Estimates for ideal, clean interfaces

film of PtSn (10-10) [P63/mmc] on MnPS3 (001) [C2/m]
functional: ML-r²SCAN+rVV10
remark: this method failed a lab check: work of separation
work of separation: 0.35 J/m^2

film of CoGe (100) [C2/m] on Cs2PtCl6 (111) [Fm-3m]
functional: ML-r²SCAN+rVV10
remark: this method failed a lab check: work of separation
work of separation: 0.42 J/m^2

Im-3m W(110) on C2/m TaAs2(20-1)
functional: ML-r²SCAN+rVV10
work of separation: 3.53 J/m^2

film of BaMoO3 (100) [Pm-3m] on WSe2 (0001) [P63/mmc]
functional: ML-r²SCAN+rVV10
remark: this method failed a lab check: work of separation
work of separation: 0.91 J/m^2

film of Os (10-10) [P63/mmc] on La10Si8O3 (10-10) [P6/mmm]
functional: ML-r²SCAN+rVV10
work of separation: 3.93 J/m^2

Fm-3m LaSb(100) on P63/m Nb3Se4(10-10)
functional: ML-r²SCAN+rVV10
work of separation: 1.05 J/m^2

film of TaN (11-20) [P-6m2] on MgAl2Se4 (0001) [R-3m]
functional: ML-r²SCAN+rVV10
remark: this method failed a lab check: work of separation
work of separation: 0.71 J/m^2

Fm-3m Au(110) on I4/mmm ZrAl3(001)
functional: ML-r²SCAN+rVV10
work of separation: 3.09 J/m^2

Li (110)/TiSi (210) interface
functional: ML-r²SCAN+rVV10
remark: this method has passed no lab check, and failed one on pairs that react
work of separation: 1.82 J/m^2

P63mc Ru7B3(11-20) on Pbcn AlTaO4(010)
functional: ML-r²SCAN+rVV10
remark: this method failed a lab check: work of separation
work of separation: 1.81 J/m^2

film of Ta2N (10-10) [P-31m] on LaZn (110) [Pm-3m]
functional: ML-r²SCAN+rVV10
work of separation: 3.1 J/m^2

film of HgIn (10-14) [R-3m] on LiOH (001) [P4/nmm]
functional: ML-r²SCAN+rVV10
remark: this method failed a lab check: work of separation
work of separation: 0.3 J/m^2

film of RuAl (111) [Pm-3m] on Y4C5 (010) [Pbam]
functional: ML-r²SCAN+rVV10
work of separation: 4.45 J/m^2

film of Sn (101) [I41/amd] on YbIn (100) [Pm-3m]
functional: ML-r²SCAN+rVV10
work of separation: 1.85 J/m^2

film of ZrC (100) [Fm-3m] on ZnGeN2 (010) [Pna21]
functional: ML-r²SCAN+rVV10
remark: this method failed a lab check: work of separation
work of separation: 1.81 J/m^2

film of Sn (110) [I41/amd] on K3Bi (0001) [P63/mmc]
functional: ML-r²SCAN+rVV10
remark: this method failed a lab check: work of separation
work of separation: 0.78 J/m^2